# Neural-network predictions for possibly hypothetical materials

Calculations on a Pm-for-N substitution (Pm(N)) in monoclinic C₇H₁₁NO₇ in No. 4 with ML-hybrid DFT (HSE06) (remark: further charges may be stable; 4f levels left out) yield an ε(+1/0) − E_v of 2.38 eV.
Calculations on rhombohedral BeHgSe₂ in No. 167 (temperature: 300) with ML-r²SCAN+rVV10 yield an isotope-pure κ_ph at T = 300 K, averaged over directions (BTE, r2SCAN) of 1.79 W m-1 K-1.
Calculations on Cu2Zr3O8 in Pnma with ML-PBEsol+U yield an ε_∞ of 5.72.
Calculations on AgIrCrO4 in Imma (at 300 K) with ML-r²SCAN+U yield a κ_L (isotopically pure) of 6.1 W m-1 K-1.
With ML-HSE06+SOC, we obtain for the In₀.₃₇₅Al₀.₆₂₅As₀.₅₆₂₅P₀.₄₃₇₅–Cd₀.₂₅Mg₀.₇₅S₀.₄₃₇₅Se₀.₅₆₂₅ heterointerface, pseudomorphic on GaAs(001) (remark: this method failed a lab check) a conduction-band offset (Cd₀.₂₅Mg₀.₇₅S₀.₄₃₇₅Se₀.₅₆₂₅ minus In₀.₃₇₅Al₀.₆₂₅As₀.₅₆₂₅P₀.₄₃₇₅) of -0.19 eV.
With ML-r²SCAN with HSE06's shift, we obtain for amorphous Sb₀.₅₁Se₀.₃Si₀.₁₉ (remark: a learned potential made the glass; this method failed a lab check) an estimated optical gap E_opt from Tauc extrapolation of 0.51 eV.
With ML-DFT (r2SCAN), we obtain for triclinic As₃Ca₂LiZn₂ in No. 2 a formation energy of -0.97 eV per atom.
Calculations on a P4/nmm WO₃ (001)/Cmc2₁ SrBi₂Ta₂O₉ (100) junction with ML-r²SCAN+rVV10 (remark: this method failed a lab check) yield a work of separation of 0.94 J/m2.